Estimated by a model fitted to DFT

| Formula | Theory | Remark | Work of separation [J/m²] |
|---|---|---|---|
| InTaO4(010)/AlInN2(010) [wurtzite (10-10)] | ML-predicted r2SCAN+rVV10 | - | 2.44 |
| rhombohedral Ga2O3(01-12)/c-BN(100) | ML-predicted r2SCAN+rVV10 | - | 3.93 |
| Bi2Ir2O7(100)/CaZnF4(001) | ML-predicted r2SCAN+rVV10 | this method failed a lab check: work of separation | 0.62 |
| Fm-3m Al(110) on Pm-3n Nb3Au(110) | ML-predicted r2SCAN+rVV10 | - | 3.71 |